ML estimates (not first-principles results).

ML-r2SCAN+rVV10 with HSE06 band edges run on Zn₄TeSe₃ [P-43m], V_Se, in the growth limit that most favours this defect (remark: further charges may be stable) finished: defect formation energy E^f for a mid-gap Fermi level = 2.11 eV
ML-r²SCAN run on Mg [P6₃/mmc], (10-12) surface finished: WF = 3.67 eV
ML-r²SCAN run on LuYO₃ [P3m1], (0001) surface finished: E_surf = 0.97 J m⁻²
ML-r²SCAN run on amorphous Si₀.₆₄B₀.₁₈La₀.₁₁Al₀.₀₇O₁.₈₂ (remark: a learned potential made the glass) finished: static dielectric constant = 5.70
ML-r2SCAN+rVV10 with HSE06 band edges run on ML InSe/Zn(10-10) (remark: this method failed a lab check) finished: electron Schottky barrier = 0.24 eV
ML-r2SCAN+rVV10 run on C₈H₇CuF₃N₄O₄S [Cc] finished: E_form = -0.51 eV atom⁻¹
ML-r2SCAN+U run on CaCo(CO₃)₂ [P-1] finished: E_form = -2.02 eV atom⁻¹
ML-r2SCAN+rVV10 with HSE06 band edges run on Fe₃Si(110) (Fm-3m)/CdS(11-20) (P6₃mc) interface (remark: this method failed a lab check) finished: electron Schottky barrier = -0.10 eV
ML-r2SCAN+rVV10 run on In(001) (I4/mmm)/TbAs(100) (Fm-3m), coincidence cell 2 (remark: this method failed a lab check) finished: work of separation = 0.87 J m⁻²
ML-r²SCAN run on Be₈Mg₈Sn₁₆AsP₃₁ [P1], (1-10) surface finished: E_surf = 0.87 J m⁻²
ML-r²SCAN run on TiCrReAl [P-62m], (10-10) surface finished: E_surf = 2.35 J m⁻²
ML-r2SCAN+rVV10 run on LiIn5I6 [C2/m], neutral I vacancy, I-rich finished: formation energy = 2.47 eV